Estimates for ideal, clean interfaces

a cubic ScAl3(100)/MoSi2-type TaNi2(112) stack was studied in estimated r2SCAN+rVV10, where its work per unit area to separate the interface into two free surfaces equals 4.6 J m-2.
Within estimated r2SCAN+rVV10, a rhombohedral AgScO2(01-12)/cubic KMgF3(100) stack is found to have a work per unit area to separate the interface into two free surfaces of 0.7 J m-2.
P63/mmc CuS(0001) on R-3m Bi2Te3(0001) was studied in estimated r2SCAN+rVV10 (remark: this method failed a lab check: work of separation), where its work per unit area to separate the interface into two free surfaces equals 0.6 J m-2.
Within estimated r2SCAN+rVV10, Im-3m Na(111) on P63/mmc Ru(0001) is found to have a work per unit area to separate the interface into two free surfaces of 1.6 J m-2.
an α-Ti3AlC2(0001)/tetragonal WSi2(110) stack was studied in estimated r2SCAN+rVV10, where its work per unit area to separate the interface into two free surfaces equals 4.9 J m-2.
Within estimated r2SCAN+rVV10, a trigonal Si3N4(10-10)/cubic ZrOS(110) stack is found to have a work per unit area to separate the interface into two free surfaces of 2.3 J m-2.
Within estimated r2SCAN+rVV10, a cubic ScPd3(110)/double perovskite Ca3WO6(001) stack (remark: this method failed a lab check: work of separation) is found to have a work per unit area to separate the interface into two free surfaces of 1.8 J m-2.
a cubic BaSe(100)/tetragonal PdS(001) stack was studied in estimated r2SCAN+rVV10, where its work per unit area to separate the interface into two free surfaces equals 0.9 J m-2.
Within estimated r2SCAN+rVV10, a hexagonal AlB2(10-11)/tetragonal ScVO4(100) stack (remark: this method failed a lab check: work of separation) is found to have a work per unit area to separate the interface into two free surfaces of 0.9 J m-2.
Within estimated r2SCAN+rVV10, a tetragonal MoSi2(001)/tetragonal Bi2O2Se(103) stack (remark: this method failed a lab check: work of separation) is found to have a work per unit area to separate the interface into two free surfaces of 1.6 J m-2.
Within estimated r2SCAN+rVV10, a rhombohedral B(01-12)/tetragonal HfO2(001) stack is found to have a work per unit area to separate the interface into two free surfaces of 3 J m-2.
a trigonal NiTe2(0001)/cubic ZrRh3(110) stack was studied in estimated r2SCAN+rVV10, where its work per unit area to separate the interface into two free surfaces equals 2.6 J m-2.
Within estimated r2SCAN+rVV10, Pm-3m VRh3(110) on P63/mcm Ti5Si3(10-10) is found to have a work per unit area to separate the interface into two free surfaces of 5.6 J m-2.
Within estimated r2SCAN+rVV10, a tetragonal NbP(001)/hexagonal Co(10-11) stack is found to have a work per unit area to separate the interface into two free surfaces of 4.4 J m-2.
P63/mmc NiAs(10-10) on P63/mmc Cr2AlC(10-10) was studied in estimated r2SCAN+rVV10, where its work per unit area to separate the interface into two free surfaces equals 1.6 J m-2.
a hexagonal Hf5Ge3(10-10)/orthorhombic CuTe(001) stack was studied in estimated r2SCAN+rVV10, where its work per unit area to separate the interface into two free surfaces equals 2.1 J m-2.
Pnnm PtGe2(010) on Pm-3m FeNi3(111) was studied in estimated r2SCAN+rVV10, where its work per unit area to separate the interface into two free surfaces equals 3 J m-2.
Within estimated r2SCAN+rVV10, P63/mmc Tb(10-10) on C2/c SrAl4O7(100) (remark: this method failed a lab check: work of separation) is found to have a work per unit area to separate the interface into two free surfaces of 1.6 J m-2.
C2/m Ti8Se3(001) on Fm-3m Pt(110) was studied in estimated r2SCAN+rVV10, where its work per unit area to separate the interface into two free surfaces equals 4.9 J m-2.
Within estimated r2SCAN+rVV10, I41md NbAs(001) on Fm-3m Pt(100) is found to have a work per unit area to separate the interface into two free surfaces of 5.3 J m-2.
Within estimated r2SCAN+rVV10, P4/nmm SrHCl(001) on P-43m Cu3VSe4(100) is found to have a work per unit area to separate the interface into two free surfaces of 0.5 J m-2.
a D0a TaNi3(100)/hexagonal La10Si8O3(10-10) stack was studied in estimated r2SCAN+rVV10, where its work per unit area to separate the interface into two free surfaces equals 3 J m-2.
an orthorhombic Ca2SnO4(101)/orthorhombic Ca3GeO(121) stack was studied in estimated r2SCAN+rVV10, where its work per unit area to separate the interface into two free surfaces equals 1.5 J m-2.
Within estimated r2SCAN+rVV10, a hexagonal AlB2(10-11)/cubic Mg2Ge(110) stack (remark: this method failed a lab check: work of separation) is found to have a work per unit area to separate the interface into two free surfaces of 1.4 J m-2.
Within estimated r2SCAN+rVV10, a tetragonal V5Si3(100)/cubic SnTe(110) stack (remark: this method failed a lab check: work of separation) is found to have a work per unit area to separate the interface into two free surfaces of 2.6 J m-2.
a hexagonal WN(10-10)/perovskite Ti3AlC(111) stack was studied in estimated r2SCAN+rVV10, where its work per unit area to separate the interface into two free surfaces equals 4.1 J m-2.
a hexagonal Tc(10-11)/tetragonal TiAl(110) stack was studied in estimated r2SCAN+rVV10, where its work per unit area to separate the interface into two free surfaces equals 4.8 J m-2.
Within estimated r2SCAN+rVV10, an orthorhombic YGe3(001)/cubic YP(100) stack is found to have a work per unit area to separate the interface into two free surfaces of 1 J m-2.
Within estimated r2SCAN+rVV10, a cubic PtAl(111)/rhombohedral RbTmS2(0001) stack (remark: this method failed a lab check: work of separation) is found to have a work per unit area to separate the interface into two free surfaces of 0.5 J m-2.
Within estimated r2SCAN+rVV10, P4/mbm YB4(001) on Pm-3m Na3OCl(100) (remark: this method failed a lab check: work of separation) is found to have a work per unit area to separate the interface into two free surfaces of 3.1 J m-2.
Fd-3m NdPt2(100) on Pm-3m TiRu(100) was studied in estimated r2SCAN+rVV10, where its work per unit area to separate the interface into two free surfaces equals 4.1 J m-2.
a tetragonal Ti5Si4(101)/tetragonal Mn2Au(001) stack was studied in estimated r2SCAN+rVV10, where its work per unit area to separate the interface into two free surfaces equals 3.3 J m-2.